tetragonal Al3GaAu4Sc2 (space group P-4m2) | ML-r²SCAN | visible light transmittance of a 10 nm film: 32.2 %
LaAl9Cr5Pt (space group Pnma) | ML-r²SCAN | visible light transmittance of a 10 nm film: 20.9 %
orthorhombic Al4Ga2Sr (space group Cmmm) | ML-r²SCAN | visible light transmittance of a 10 nm film: 11.3 %
Ti10Nb6Cr2Ga13Ni9 (space group Pm) | ML-r²SCAN | visible light transmittance of a 10 nm film: 17.3 %
orthorhombic RhPdIr12Li10 (space group Pmmm) | ML-r²SCAN | visible light transmittance of a 10 nm film: 19.7 %
hexagonal PtMgTe (space group P63/mmc) | ML-r²SCAN+rVV10 | visible light transmittance of a 10 nm film: 33.5 %
cubic Au2Ag5Ga3Sc10 (space group Fm-3m) | ML-r²SCAN | visible light transmittance of a 10 nm film: 36.3 %
orthorhombic AlNb2Ca (space group Pmma) | ML-r²SCAN | visible light transmittance of a 10 nm film: 23.3 %